Task: estimate the ML-r2SCAN meta-GGA result for MgCu4Sb2 (P4_2/mnm).
Answer: plasma frequency 3.59 eV

Task: estimate the ML-r2SCAN meta-GGA result for Li3Mg4In (R-3m).
Answer: plasma frequency 5.74 eV